cubic BAs(110) deposited on tetragonal BaTiO3(210) | ML-r²SCAN+rVV10 with HSE06 band edges | barrier height for holes going from BAs to BaTiO3: 2.8 eV
rhombohedral B6P(0001) deposited on hexagonal K3Sb(0001) | ML-r²SCAN+rVV10 with HSE06 band edges | barrier height for holes going from B6P to K3Sb: -1.5 eV
rhombohedral CaPtF6(01-12) deposited on rock-salt LiI(100) | ML-r²SCAN+rVV10 with HSE06 band edges | barrier height for holes going from CaPtF6 to LiI: -3.0 eV
trigonal MgCl2(0001) deposited on tetragonal Ga2AsP(112) [zincblende (110)] | ML-r²SCAN+rVV10 with HSE06 band edges | barrier height for holes going from MgCl2 to Ga2AsP: -3.6 eV
orthorhombic ScAlN2(110) [wurtzite (10-10)] deposited on rhombohedral MnTiO3(0001) | ML-r²SCAN+rVV10 with HSE06 band edges | barrier height for holes going from ScAlN2 to MnTiO3: 0.4 eV
rocksaline MgMoN2(10-12) deposited on cubic Si(110) | ML-r²SCAN+rVV10 with HSE06 band edges | barrier height for holes going from MgMoN2 to Si: 0.4 eV
orthorhombic SrCO3(100) deposited on hexagonal MoTe2(0001) | ML-r²SCAN+rVV10 with HSE06 band edges | barrier height for holes going from SrCO3 to MoTe2: -2.1 eV
P-3m1 SrZn2As2(0001) on R-3m Bi2Te3(0001) | ML-r²SCAN+rVV10 with HSE06 band edges | barrier height for holes going from SrZn2As2 to Bi2Te3: 1.0 eV
cubic CdS(110) deposited on cubic K2Se(110) | ML-r²SCAN+rVV10 with HSE06 band edges | barrier height for holes going from CdS to K2Se: -0.2 eV
tetragonal Pb2ZrTiO6(100) [perovskite (110)] deposited on spinel MgIn2S4(100) | ML-r²SCAN+rVV10 with HSE06 band edges | barrier height for holes going from Pb2ZrTiO6 to MgIn2S4: -0.4 eV
orthorhombic Ba2PdF6(100) deposited on tetragonal InGaAs2(100) [zincblende (110)] | ML-r²SCAN+rVV10 with HSE06 band edges | barrier height for holes going from Ba2PdF6 to InGaAs2: -3.3 eV
cubic LiCl(100) deposited on ferroelectric orthorhombic HfO2(210) | ML-r²SCAN+rVV10 with HSE06 band edges | barrier height for holes going from LiCl to HfO2: -0.3 eV
orthorhombic K2PtS2(001) deposited on monoclinic V2Se9(110) | ML-r²SCAN+rVV10 with HSE06 band edges | barrier height for holes going from K2PtS2 to V2Se9: 0.6 eV
half-Heusler HoAuSn(110) deposited on cubic InP(110) | ML-r²SCAN+rVV10 with HSE06 band edges (remark: 4f levels left out) | barrier height for holes going from HoAuSn to InP: 1.3 eV
cubic InAs(110) deposited on tetragonal ZrO2(001) | ML-r²SCAN+rVV10 with HSE06 band edges | barrier height for holes going from InAs to ZrO2: 3.6 eV
rhombohedral BiFeO3(11-20) deposited on tetragonal Bi2OS2(001) | ML-r²SCAN+rVV10 with HSE06 band edges | barrier height for holes going from BiFeO3 to Bi2OS2: -1.4 eV